Machine-learning estimates, not calculations

Calculations on P21/c Sr2B2O5(101) on Pnnm OsAs2(010) with ML-predicted r2SCAN+rVV10 yield a work of separation of 0.42 J/m².
Calculations on cubic ScAs(100)/rhombohedral Ca2PI(10-14) with ML-predicted r2SCAN+rVV10 (remark: this method failed a lab check: work of separation) yield a work of separation of 0.58 J/m².
Calculations on tetragonal Bi2O2Te(112)/cubic Ge(100) with ML-predicted r2SCAN+rVV10 yield a work of separation of 0.93 J/m².
Calculations on P-43m Cu3TaSe4(100) on F-43m BeSe(100) with ML-predicted r2SCAN+rVV10 yield a work of separation of 0.57 J/m².